Within ML-r²SCAN, PrPt$_{4}$In in F$\bar{4}$3m is found to have a mean sound speed of 2.08 km/s. Ge3PaO6 in P1 was studied in ML-HSE06, on the structure from r2SCAN, of the electrons alone, at long wavelengths, where its refractive index equals 2.08. Within ML-r2SCAN+U, Fe(SeS4)F in C2/c is found to have a log moment slope with log volume of 0.09. AlB$_{8}$Pd$_{4}$Au$_{3}$ in I4/mmm was studied in ML-r²SCAN, where its cohesive energy with spin-orbit coupling equals 5.01 eV/atom. Within ML-r2SCAN+rVV10, Ba$_{3}$Co$_{2}$F$_{12}$ in Pn$\bar{3}$m is found to have a density of 4.97 g/cm³. Sb incorporated on the Li sublattice in LiMgAlF$_{6}$ in P312 was studied in ML-r2SCAN with HSE06 band edges (remark: further charges may be stable), where its transition level below conduction band (0/-1) equals 2.27 eV. Within ML-r²SCAN, BaSrHfSi$_{3}$ in Fmmm is found to have a colour CIELAB (L*) of 70.8. Th$_{2}$N$_{2}$Te in I4/mmm was studied in ML-r²SCAN, where its vibrational free energy (200 K) equals 23.1 meV/atom. Within ML-r²SCAN, BaNbV$_{2}$NO$_{11}$ in R$\bar{3}$c is found to have a longitudinal sound speed of 4.99 km/s. Within ML-r²SCAN, TiNi$_{12}$Zn$_{3}$ in P4/mmm is found to have a rms Fermi velocity of 2.96 ×10⁵ m/s. Within ML-r2SCAN+rVV10 and r2SCAN, ordered Mg$_{0.5}$Hg$_{0.5}$SiP$_{2}$ in I$\bar{4}$ is found to have a largest longitudinal g of 16 mV m/N. La$_{3}$YSe$_{3}$S$_{3}$ in Ama2 was studied in ML-r2SCAN+rVV10, where its elastic constant (C12) equals 47 GPa.